At the ML-r2SCAN meta-GGA level, Zr8Mo19N32 (space group C2/m, #12) shows a phonon-limited resistivity at 300 K of 152 μΩ cm. According to ML-r2SCAN meta-GGA, CsCuHfTe3 (space group Cmcm) has an estimated band gap of 0.0 eV. At the ML-r2SCAN meta-GGA level, Ag and Cu on each other's sites in AgCuAl2O4 (space group P-6m2, #187) (charge: 0) shows an energy to exchange two nearby atoms of 0.3 eV. At the ML-r2SCAN+rVV10 level, amorphous Zn74W17Ag9 oxide (remark: a learned potential made the glass) shows a density of 6.3 g/cm³.